Wherever a method is named below, the value is a machine-learned estimate of what it would give, not a calculation or measurement. Some random noise has been added.

In this work, the binding energy (positive if they attract) (between neutral defects) for the Ta_Si–N_Ge pair in zinc blende Si0.5Ge0.5 (F-43m, No. 216, an ordered alloy) at the estimated hybrid DFT (HSE06) level is 2.6 eV.
The entry for the Al-on-Si substitution placed at the Hf5Si3-on-Si(111) interface (remark: an idealized interface) records the estimated DFT (r2SCAN) best-site segregation energy (interface minus semiconductor interior) as -1.3 eV.
Checked the estimated DFT (r2SCAN) segregation energy (final minus initial energy as the dopant leaves the semiconductor interior for the best interface site) for the Mo8P5 (relaxed from COD 1527600)/Ge(001) interface with Ni at an interstitial site (remark: an idealized interface) and got -1.93 eV.
We report the estimated hybrid DFT (HSE06) E<sub>bind</sub> for neutral pair from neutral constituents (> 0 is attractive) for the complex formed by a substitutional vanadium impurity at the silicon site and interstitial hafnium in zinc-blende Si<sub>0.5</sub>Ge<sub>0.5</sub> (F-43m, cubic, ordered alloy phase) as 1.72 eV.
This section concerns substitutional Bi at the interface of Pd (fcc) on Si(110) (remark: an idealized interface), whose solute segregation energy (energy with the dopant at its preferred interface site less that with it in the semiconductor) in estimated DFT (r2SCAN) is -1.8 eV.
Estimated DFT (r2SCAN) predicts the interface segregation energy for the a-Zr0.7La0.3O1.85/Si(001) heterointerface hosting the In-on-Si substitution (remark: an idealized interface; a learned potential made the glass) to be -0.13 eV.
As for the complex formed by interstitial W and a substitutional As impurity in diamond cubic Si (Fd-3m), the pair binding energy (neutral pair from neutral constituents, positive means attraction) with estimated hybrid DFT (HSE06) comes out at about 0.09 eV.
Property: pairing energy for neutral defects (positive = bound); system: La on Ge's site next to interstitial S in diamond-cubic Ge (Fd-3m); estimated hybrid DFT (HSE06) value: about 2.0 eV.
Estimated hybrid DFT (HSE06) predicts the binding energy for neutral defects (energy released on pairing) for the Al(Ca)–V(F) complex in cubic calcium fluoride to be 0.0 eV.
If estimated hybrid DFT (HSE06) is used for the complex formed by substitutional Hf and substitutional Cd in silicon, the resulting association energy (positive if bound) for neutral defects is 0.7 eV.
The estimated DFT (r2SCAN) value of the interfacial segregation energy (energy at the preferred interface site, taking the semiconductor interior as zero) for a single C atom replacing Si at the Si(110) face beneath a layer of YZn (remark: an idealized interface) is about -0.9 eV.
Our estimated DFT (r2SCAN) estimate of the interfacial work of separation for an overlayer of Rh(111) on O-terminated PtCoO2(0001) (delafossite type) with S at an areal density of 2.1 nm^-2 at the buried interface (remark: not checked against measurements) is 1.9 J/m^2.
Estimated total binding energy (energy released on assembling the neutral cluster from isolated neutral defects) for the TeSn2V cluster in Si (silicon) (estimated hybrid DFT (HSE06)): 4.35 eV.
